# Approximate values from a learned model for possibly hypothetical materials (not calculations)

Calculations on Pm-3m FeNi3 (110) on Pm-3m HoHg (110) with ML-r2SCAN+rVV10 (remark: this method failed a lab check) yield a work of separation of 3.51 J m⁻².
With ML-r2SCAN+rVV10, we obtain for Fm-3m Co2MnSn (100) on C2/m Al2O3 (100) (remark: this method failed a lab check) a work of separation of 1.54 J m⁻².
Calculations on P63/mcm Ti5Si3 (0001) on I-42d CuInS2 (110) with ML-r2SCAN+rVV10 (remark: this method failed a lab check) yield a work of separation of 2.75 J m⁻².
With ML-r2SCAN+rVV10, we obtain for P4/nmm Ta2Se (001) on P42/mnm SnO2 (110) (remark: this method failed a lab check) a work of separation of 0.63 J m⁻².
With ML-r2SCAN+rVV10, we obtain for Pm-3m VIr3 (110) on P63mc InN (11-20), lattice match 2 (remark: this method failed a lab check) a work of separation of 3.07 J m⁻².
Calculations on Pm-3m PrMg (100) on I41/amd YSi2 (001) with ML-r2SCAN+rVV10 (remark: this method failed a lab check) yield a work of separation of 2.65 J m⁻².
Calculations on Fm-3m YSe(100) on I4/mmm Ba2ZrS4(001) with ML-r2SCAN+rVV10 (remark: this method failed a lab check) yield a work of separation of 0.79 J m⁻².
With ML-r2SCAN+rVV10, we obtain for Fm-3m SrS(100) on Fm-3m MgSe(100) (remark: this method failed a lab check) a work of separation of 0.55 J m⁻².
With ML-r2SCAN+rVV10, we obtain for Fm-3m NaCl (100) on I-42d CdSnP2 (110), lattice match 3 (remark: this method failed a lab check) a work of separation of 0.26 J m⁻².
Calculations on P-421m BaTe3 (100) on P63/mmc Be (10-11), lattice match 3 with ML-r2SCAN+rVV10 (remark: this method failed a lab check) yield a work of separation of 1.15 J m⁻².
With ML-r2SCAN+rVV10, we obtain for Pm-3m ScAl3 (100) on P4/nmm BaZrN2 (001) (remark: this method failed a lab check) a work of separation of 1.25 J m⁻².
Calculations on Fm-3m NdTe (100) on Fm-3m TaN (100) with ML-r2SCAN+rVV10 (remark: this method failed a lab check) yield a work of separation of 1.14 J m⁻².
With ML-r2SCAN+rVV10, we obtain for P21/c Co2Al9 (101) on F-43m NiMnSb (111) (remark: this method failed a lab check) a work of separation of 3.23 J m⁻².
Calculations on Pnma ZrPtGe (001) on F-43m BN (100) with ML-r2SCAN+rVV10 (remark: this method failed a lab check) yield a work of separation of 3.11 J m⁻².
With ML-r2SCAN+rVV10, we obtain for Fm-3m Pt (100) on Fm-3m CaO (100) (remark: this method failed a lab check) a work of separation of 1.33 J m⁻².
Calculations on P21/m Zn3Mo2O9 (001) on I4/mmm OsAl2 (101) with ML-r2SCAN+rVV10 (remark: this method failed a lab check) yield a work of separation of 2.08 J m⁻².